Learned estimates of DFT results for materials that may not exist (not simulated directly):

Within ML-HSE06 + spin-orbit coupling, the InxAl1−xP (x = 0.75)/AlAs0.75P0.125Sb0.125 interface, strained to GaAs (001) (remark: this method failed a lab check) is found to have a conduction band offset ΔEc (positive if lower in In0.75Al0.25P) of -0.13 eV.
the Zr/InxAl1−xP (x = 0.3125) interface, strained to GaAs (001) was studied in ML-HSE06 + spin-orbit coupling (remark: this method failed a lab check), where its conduction band offset ΔEc (positive if lower in Zr) equals -0.11 eV.
the Si/Si1−xGex (x = 0.90625) interface, strained to Si (110) was studied in ML-HSE06 + spin-orbit coupling (remark: this method failed a lab check), where its conduction band offset ΔEc (positive if lower in Si) equals 0.15 eV.
the InAs/AlAs1−xPx (x = 0.1875) interface, strained to InP (001) was studied in ML-HSE06 + spin-orbit coupling (remark: this method failed a lab check), where its conduction band offset ΔEc (positive if lower in InAs) equals 0.70 eV.
Within ML-HSE06 + spin-orbit coupling, Al0.75Ga0.25As0.25Sb0.75/In0.875Ga0.125P on In0.375Al0.625As(001) (remark: this method failed a lab check) is found to have a conduction band offset ΔEc (positive if lower in Al0.75Ga0.25As0.25Sb0.75) of -0.55 eV.
Within ML-HSE06 + spin-orbit coupling, the InxGa1−xAs (x = 0.8125)/Al0.625Ga0.375As0.5Sb0.5 interface, strained to InP (001) (remark: this method failed a lab check) is found to have a conduction band offset ΔEc (positive if lower in In0.8125Ga0.1875As) of 1.17 eV.
the In0.75Al0.25P0.75Sb0.25/InxAl1−xP (x = 0.875) interface, strained to InP (001) was studied in ML-HSE06 + spin-orbit coupling (remark: this method failed a lab check), where its conduction band offset ΔEc (positive if lower in In0.75Al0.25P0.75Sb0.25) equals -0.10 eV.
the AlAs0.1875P0.5Sb0.3125/AlAs interface, strained to AlAs0.375P0.625 (001) was studied in ML-HSE06 + spin-orbit coupling (remark: this method failed a lab check), where its conduction band offset ΔEc (positive if lower in AlAs0.1875P0.5Sb0.3125) equals 0.14 eV.
Within ML-HSE06 + spin-orbit coupling, the Hg0.25Zn0.75S0.0625Te0.9375/GaSb interface, strained to AlSb (001) (remark: this method failed a lab check) is found to have a conduction band offset ΔEc (positive if lower in Hg0.25Zn0.75S0.0625Te0.9375) of -0.14 eV.
Within ML-HSE06 + spin-orbit coupling, the InxAl1−xP (x = 0.5625)/ZnxMg1−xSe (x = 0.625) interface, strained to GaAs (001) (remark: this method failed a lab check) is found to have a conduction band offset ΔEc (positive if lower in In0.5625Al0.4375P) of -0.07 eV.
Within ML-HSE06 + spin-orbit coupling, the MgSe/InxGa1−xP (x = 0.8125) interface, strained to InP (001) (remark: this method failed a lab check) is found to have a conduction band offset ΔEc (positive if lower in MgSe) of -0.76 eV.
Within ML-HSE06 + spin-orbit coupling, the In0.8125Al0.1875As0.5P0.5/ZnxCd1−xS (x = 0.1875) interface, strained to InP (001) (remark: this method failed a lab check) is found to have a conduction band offset ΔEc (positive if lower in In0.8125Al0.1875As0.5P0.5) of -0.15 eV.
CdS0.125Se0.875/In0.625Al0.375P on InP(001) was studied in ML-HSE06 + spin-orbit coupling (remark: this method failed a lab check), where its conduction band offset ΔEc (positive if lower in CdS0.125Se0.875) equals 0.89 eV.
Within ML-HSE06 + spin-orbit coupling, the GaAs/AlSb interface, strained to In0.125Al0.875Sb (001) (remark: this method failed a lab check) is found to have a conduction band offset ΔEc (positive if lower in GaAs) of 1.36 eV.
Within ML-HSE06 + spin-orbit coupling, the InP/ZnxCd1−xSe (x = 0.1875) interface, strained to In0.625Ga0.375As (110) (remark: this method failed a lab check) is found to have a conduction band offset ΔEc (positive if lower in InP) of -0.15 eV.
the InAs/InxGa1−xP (x = 0.75) interface, strained to InAs (001) was studied in ML-HSE06 + spin-orbit coupling (remark: this method failed a lab check), where its conduction band offset ΔEc (positive if lower in InAs) equals 0.47 eV.